Formula & Space group & Theory & Remark & Result \\
\hline
RbAsO3 & Cmce & ML-r2SCAN meta-GGA & - & energy of formation -1.64 eV per atom \\
Ba2AgIn & I-42d & ML-r2SCAN meta-GGA & - & bulk modulus 21.5 GPa \\
Mo3FeC4 & P-6m2 & ML-r2SCAN meta-GGA & - & estimated band gap 0.00 eV \\
AgLiSb2O4 & C2/c & ML-r2SCAN meta-GGA & - & bulk modulus 33.7 GPa \\
amorphous 40TiO2-31GeO2-29SiO2 (mol%) & - & ML-r2SCAN+rVV10 & a learned potential made the glass & Young's modulus 65 GPa \\
Li4Ca9InPd4 & Cmmm & ML-r2SCAN meta-GGA & - & shear modulus 14.9 GPa \\
Mg4V2O9 & P-3c1 & ML-r2SCAN, quasi-harmonic to first order & - & mean linear thermal expansion at 300 K by r2SCAN 10.2 10⁻⁶/K \\
Y4Sc6Cd5Se20 & Fd-3m & ML-r2SCAN+rVV10 & - & hole mass 0.92 m_e \\